Neural-network predictions (not simulated directly):

## Pt3Sn(111) on BaF2(110) (fluorite structure)
ML-r2SCAN+rVV10 with HSE06 band edges results
Schottky barrier Φ_n: 4.34 eV

## SrCuAs (space group P63/mmc)
ML-DFT-r2SCAN results
remark: without LO-TO splitting
highest-frequency Γ mode without LO–TO splitting: 198 cm-1